ML estimates (not first-principles results).

When In₂₆Si₆.₈Ge₄.₉O₆₂.₃ glass is calculated with ML-r2SCAN+rVV10 (remark: a learned potential made the glass), the dens. is 5.8 g/cm^3. When amorphous SiO2/HfO2 with an oxide layer of 50% Ge and 50% Na is calculated with ML-DFT-r2SCAN (remark: a learned potential made the glass; this method failed a lab check; the HfO2 is largely crystalline), the Vt shift is -0.87 V. When Sr3Zn2O5 (C2/m) is calculated with ML-DFT-HSE06, the predicted electronic band gap is 3.4 eV. When the S–Sn antisite pair in FeOSSn (P4/nmm) (charge: 0) is calculated with ML-r2SCAN+U, the energy required to interchange two atoms on nearby lattice sites is 3.2 eV. We ran ML-DFT-HSE06 on Cl₆HgMnRb₂ (Fm3̄m) and found that its predicted electronic band gap is 1.6 eV. When ScAg2Si2 (P4/nmm) is calculated with ML-DFT-r2SCAN, the E_form is -0.2 eV per atom. We ran ML-DFT-HSE06 on Si–Ta–Al–Y–O–N glass (15.45 at.% Si, 12.02 at.% Ta, 6.18 at.% Al, 0.69 at.% Y, 54.5 at.% O and 11.16 at.% N) (remark: a learned potential made the glass) and found that its predicted band gap Eg including band-tail states is 3.8 eV. When Al₂GeTi (I4/mmm) is calculated with ML-DFT-r2SCAN, the predicted electronic band gap is 0.0 eV.